{"compound": "CuZnSnO4", "space_group": "Imma", "method": "ML-r²SCAN", "hole mass [m_e]": 3.5}
{"compound": "triclinic C20H24CuN18O8", "space_group": "P-1", "method": "ML-r2SCAN+rVV10, without spin-orbit coupling, averaged at 300 K, over all directions", "mean hole mass [mₑ]": 20.6}
{"compound": "orthorhombic SrZn(SeO3)2", "space_group": "Pnma", "method": "ML-r²SCAN", "hole mass [m_e]": 3.7}
{"compound": "monoclinic C12H14BiBr5N2", "space_group": "P21/c", "method": "ML-r2SCAN+rVV10", "hole mass [m_e]": 1.92}
{"compound": "monoclinic Li4CaMo3O12", "space_group": "P2/c", "method": "ML-r²SCAN", "hole mass [m_e]": 7.3}
{"compound": "tetragonal PuMg8P4I6Br2", "space_group": "I-42m", "method": "ML-r2SCAN+rVV10", "hole mass [m_e]": 2.13}
{"compound": "tetragonal Yb8Ti7MnBi8O48", "space_group": "P42nm", "method": "ML-r2SCAN+U", "hole mass [m_e]": 6.5}
{"compound": "rhombohedral SrAgTeI", "space_group": "R-3m", "method": "ML-r2SCAN+rVV10", "hole mass [m_e]": 1.49}
{"compound": "trigonal SrP2C8F20", "space_group": "P3", "method": "ML-r2SCAN+rVV10", "hole mass [m_e]": 12.0}
{"compound": "orthorhombic AgTiF5", "space_group": "Immm", "method": "ML-r2SCAN+rVV10", "hole mass [m_e]": 2.59}
{"compound": "orthorhombic Cs11Sr6Pb2Br15", "space_group": "C2221", "method": "ML-r2SCAN+rVV10", "hole mass [m_e]": 2.17}
{"compound": "rhombohedral ordered NiHf0.5Ti0.5O3", "space_group": "R3", "method": "ML-r2SCAN+U", "hole mass [m_e]": 6.3}